Formula; Space group; System; Functional; Remark; Result
rhombohedral PbFeF6; R-3; -; ML-r2SCAN+U; without LO-TO splitting; ω_max(Γ) 526 cm⁻¹
rhombohedral La2CuZn16; R3m; -; ML-DFT-r2SCAN; -; plasma energy 3.66 eV
Fdd2 Sr3As4(110) on F-43m CdS(100); -; -; ML-r2SCAN+rVV10 with HSE06 band edges; -; band offset VBM(Sr3As4) − VBM(CdS) 1.24 eV
hexagonal Cd3ZnTiWO9; P6_3mc; -; ML-DFT-HSE06; without LO-TO splitting; ω_max(Γ) 865 cm⁻¹
monoclinic La2HfN3 (111) surface; C2/c; -; an ML model of the study of adsorption in HSE06 (starting from r2SCAN's structures); -; hybrid-DFT (HSE06) adsorption energy for *O -2.30 eV
BaAl3GeBO9; Cmcm; -; ML-DFT-r2SCAN; without LO-TO splitting; ω_max(Γ) 1145 cm⁻¹
Li4Mn4Te7Se; Pnnm; (010) surface; ML-optB86b-vdW; -; electron work function 4.95 eV
glassy As–Se (57 at.% As and 43 at.% Se); -; -; an ML model of a learned potential; -; density (d) 4.31 g/cm^3
tetragonal V3Co10Cu5Re2; P4/mmm; -; ML-DFT-r2SCAN; -; plasma energy 2.68 eV
glassy Ga–Ge–As–Te–S (5 at.% Ga, 13 at.% Ge, 7 at.% As, 27 at.% Te and 48 at.% S); -; -; ML-r2SCAN+D3; a learned potential made the glass; predicted band gap (tail states excluded) 1.43 eV
amorphous Zr59B13Al20Cu8; -; -; ML-DFT-r2SCAN; a learned potential made the glass; formation energy per atom -0.22 eV per atom
tetragonal ScSe2; P4/nmm; -; ML-DFT-r2SCAN; -; enthalpy of formation -1.50 eV per atom
monoclinic La6RhAu2C; P2_1/c; -; ML-DFT-r2SCAN; -; predicted energy band gap 0.00 eV
tetragonal TiHfS (001) surface; P4/nmm; -; ML-DFT-r2SCAN; -; adsorption energy E_ads of S at the r2SCAN level -0.12 eV
glassy Sr-Si-Ca-O-N (cation ratio Sr:Si:Ca = 74:18:8, N/(N+O) = 0.37); -; -; an ML model of a learned potential; -; density (d) 4.12 g/cm^3
monoclinic LiV7O16; Pm; -; ML-DFT-r2SCAN; -; K_0 76 GPa
Fr6Fe3Br14; P1; -; ML-DFT-HSE06; -; predicted energy band gap 1.66 eV
monoclinic As3O7 (11-1) surface; C2/c; from the bulk band edges; ML-DFT-HSE06; -; ionization energy 8.86 eV
tetragonal Sr3LaMn4O12; P-42m; -; ML-r2SCAN+U; -; K_0 182 GPa
amorphous Si oxynitride with 34% N; -; -; ML-DFT-r2SCAN; a learned potential made the glass; ε_s 5.30
cubic La3Au3Bi4; I-43d; Zr replacing La (ZrLa), at the allowed chemical potentials that minimize its formation energy; ML-r2SCAN+rVV10 with HSE06 band edges; further charges may be stable; formation energy ΔE_f with the Fermi level at the center of the bandgap 0.88 eV
monoclinic GdS2; P2_1/c; -; ML-DFT-r2SCAN; without LO-TO splitting; ω_max(Γ) 396 cm⁻¹
glassy Co–B–C (30 at.% Co, 12 at.% B and 58 at.% C, density 2.617 g/cm³); -; -; ML-r2SCAN+rVV10; a learned potential made the glass; modulus of elasticity 310 GPa
glassy NbLuTaOx (Nb:Lu:Ta = 50:29:21); -; -; ML-r2SCAN with HSE06's shift; "a learned potential made the glass; this method failed a lab check"; predicted optical band gap (Tauc) 4.38 eV